Rough figures, taken from calculations and perturbed at random

cubic Y₂O₃, interstitial oxygen neighboring a silicon-on-yttrium substitution by approximate HSE06 hybrid DFT => complex binding energy for EF = Ev + Eg/2 (> 0 is attractive) 0.93 eV
Y3Al5O12 (Ia-3d), La migration by the interstitial mechanism, garnet, charge +3 by approximate r2SCAN meta-GGA (remark: r2SCAN's barrier changed by -0.34 eV from the smaller supercell to the larger, so it may not be converged in the cell's size; In r2SCAN a form with the displaced host atom further from the guest, or the host further rearranged, lies up to 0.4 eV below the lowest compact form) => energy barrier for three-dimensional migration 1.54 eV
zinc-blende AlAs, titanium hopping between interstitial positions, +1 charge state, unpaired electrons: 3 by approximate r2SCAN meta-GGA => energy barrier for three-dimensional migration 2.07 eV
wurtzite GaN (#186), interstitial gallium neighboring a scandium-on-gallium substitution by approximate HSE06 hybrid DFT (remark: Sc_Ga–Ga_i(+3) has rearranged away from the named sites) => complex binding energy for Sc_Ga⁰ + Gaᵢ³⁺ ⇌ (Sc_Ga-Gaᵢ)³⁺ (> 0 is attractive) 1.65 eV
4H-SiC (P63mc), vacancy of Si next to interstitial F by approximate HSE06 hybrid DFT (remark: v_Si–F_i(+1) can rearrange into a lower defect; v_Si–F_i can rearrange into a lower defect; v_Si can rearrange into a lower defect) => complex binding energy for p-type limit, EF = Ev (> 0 is attractive) 3.64 eV
wurtzite AlN (P63mc), Y on Al's site next to a vacancy of Al by approximate HSE06 hybrid DFT (remark: Y_Al–v_Al can rearrange into a lower defect) => (0/-) charge transition level above the VBM 1.14 eV
Cu₂O (#224), oxygen divacancy by approximate HSE06 hybrid DFT => complex binding energy for neutral defects (> 0 is attractive) -0.31 eV
HfO2 (Pca21), Mn migration by the interstitial mechanism, polar orthorhombic, charge 0, unpaired electrons: 1 by approximate r2SCAN meta-GGA (remark: If the spin changes on the way, to 3 unpaired electrons, the barrier in r2SCAN could be as low as 1.61 eV; If the spin changes on the way, to 3 unpaired electrons, the barrier in HSE06 could be as low as 1.47 eV) => migration barrier along [0 0 1] 2.13 eV
cubic Sc₂O₃ (#206), zirconium-on-scandium substitution neighboring a zirconium-on-scandium substitution by approximate HSE06 hybrid DFT => complex binding energy for Zr_Sc⁻ + Zr_Sc⁰ ⇌ (Zr_Sc-Zr_Sc)⁻ (> 0 is attractive) 0.84 eV
diamond cubic Si (#227), interstitial silicon neighboring zinc at a substitutional site by approximate HSE06 hybrid DFT (remark: Zn_Si–Si_i(0) has rearranged away from the named sites) => complex binding energy for n-type limit, EF = Ec (> 0 is attractive) 2.33 eV
2H-WS₂ (#194), rhenium-on-tungsten substitution neighboring an oxygen-on-sulfur substitution by approximate HSE06 hybrid DFT (remark: the donor level of Re_W is probably too deep) => complex binding energy for EF = Ev + Eg/2 (> 0 is attractive) -0.78 eV
β-Si₃N₄, boron hopping between interstitial positions, -1 charge state by approximate r2SCAN meta-GGA => migration barrier along [0 0 1] 0.47 eV
β-Ga₂O₃ (#12), vacant gallium site neighboring a hafnium-on-gallium substitution by approximate HSE06 hybrid DFT (remark: the host may rearrange around Hf_Ga–v_Ga(+1); Hf_Ga–v_Ga can rearrange into a lower defect; v_Ga(+2) can rearrange into a lower defect; the host may rearrange around v_Ga(+2); v_Ga can rearrange into a lower defect) => complex binding energy for Fermi level at the host's own trapped hole's level (> 0 is attractive) -1.77 eV
wurtzite ZnO (#186), magnesium-on-zinc substitution neighboring a lithium-on-zinc substitution by approximate HSE06 hybrid DFT (remark: a level of Li_Zn(0) may be missing; Li_Zn probably holds its hole too weakly here) => complex binding energy for Li_Zn⁰ + Mg_Zn⁰ ⇌ (Li_Zn-Mg_Zn)⁰ (> 0 is attractive) 0.3 eV
zinc-blende CdTe, silicon hopping between interstitial positions, neutral by approximate r2SCAN meta-GGA => energy barrier for three-dimensional migration 0.54 eV
monoclinic ZrO₂, titanium-on-zirconium substitution neighboring a hafnium-on-zirconium substitution by approximate HSE06 hybrid DFT => (-/2-) charge transition level above the VBM 5.03 eV